Estimates for ideal, clean interfaces

InS (010) (Pnnm) with a Fe (110) (Im-3m) overlayer by ML-r2SCAN+rVV10 (remark: this method failed a lab check: work of separation) → work of interfacial separation 2.88 J/m²
Li2PdO2 (011) (Immm) with an Au (110) (Fm-3m) overlayer by ML-r2SCAN+rVV10 (remark: this method failed a lab check: work of separation) → work of interfacial separation 1.01 J/m²
ZrMo2 (100) (Fd-3m) with a LaRu2 (100) (Fd-3m) overlayer by ML-r2SCAN+rVV10 → work of interfacial separation 5.28 J/m²
TiIr3 (110) (Pm-3m) with a TiAl (101) (P4/mmm) overlayer by ML-r2SCAN+rVV10 → work of interfacial separation 5.13 J/m²
Sr(001) on GeO2(101) (rutile structure) by ML-r2SCAN+rVV10 (remark: this method failed a lab check: a work of adhesion's change between two substrates) → work of separation (WoS) 3.25 J/m²
I-4 Ni3P(100) on Fm-3m VH2(110) by ML-r2SCAN+rVV10 → work of interfacial separation 3.18 J/m²
LaFeO3 (110) (Pnma) with a VRh3 (111) (Pm-3m) overlayer by ML-r2SCAN+rVV10 (remark: this method failed a lab check: work of separation) → work of interfacial separation 2 J/m²
GdScO3 (001) (Pnma) with an In (101) (I4/mmm) overlayer by ML-r2SCAN+rVV10 (remark: this method failed a lab check: work of separation) → work of interfacial separation 0.78 J/m²